crystal	space group	system	method	remark	result
NbV4Mo	F-43m	-	ML-r2SCAN meta-GGA	-	shear modulus of elasticity 77 GPa
Dy5Y10Zn8Ni4	Pnma	-	ML-DFT (PBEsol)	-	shear modulus of elasticity 27.1 GPa
AcAsSe3	Pna21	-	ML-HSE06 hybrid DFT	-	electronic part of the relative permittivity (ε_el) 8.8
P63/mcm Zr5Si3(10-10)/R-3c indium fluoride (01-12) interface, coincidence cell 2	-	-	ML-r2SCAN+rVV10	this method failed a lab check	ideal work of separation 3.31 J/m^2
FrK2TlCl4	P2/m	-	ML-r2SCAN+rVV10	-	effective mass of a hole (m*_h) 3.3 m_0
BaGe(PO4)2	C2/m	Rb on Ba's site	ML-r2SCAN with HSE06 band edges	further charges may be stable	(−1/0) thermodynamic transition level above the valence band edge 1.33 eV
Mg3V2O8	R-3m	substitutional chromium on the vanadium site, in the growth that favours it most	ML-r2SCAN with HSE06 band edges	further charges may be stable	defect formation energy with E_F halfway between the VBM and CBM 0.39 eV
MgSe0.25Te0.75/Zn0.3125Cd0.6875Te on ZnSe0.25Te0.75(001)	-	-	ML-HSE06 + spin-orbit coupling	this method failed a lab check	conduction band lineup (Zn0.3125Cd0.6875Te measured from MgSe0.25Te0.75) -0.53 eV
(112) ReTcTe4 surface	P-1	-	ML-r2SCAN+rVV10	-	VBM depth below vacuum 4.81 eV
Mg9U2WN12	Pnma	-	ML-HSE06 hybrid DFT	-	estimated energy gap 2.64 eV
NiPbBr3F3	Imma	-	ML-r2SCAN+U	-	estimated energy gap 0.50 eV
Mn3Pd4Zn	Fmmm	neutral zinc vacancy, Zn-rich	ML-r2SCAN meta-GGA	-	E_form 1.93 eV
NiMn(BO3)2	R-3	-	ML-r2SCAN+U	without LO-TO splitting	ω_max(Γ) 1236 cm⁻¹
amorphous 38ZrO2·33TeO2·29TiO2	-	-	ML-r2SCAN+rVV10	a learned potential made the glass	Young's modulus (Y) 84 GPa
CePd2Sb2	P21/m	neutral cerium vacancy, Ce-rich	ML-r2SCAN meta-GGA	-	E_form 3.88 eV
rhodium(111) contact to platinum disulfide monolayer	-	-	ML-r2SCAN+rVV10	-	unrelaxed work of separation W_sep 2.00 J/m^2